formula & space group & case & method & surface energy σ [J/m2] \\
\hline
Nb3W3SnSi & R3 & (10-11) surface & ML-r2SCAN & 2.51 \\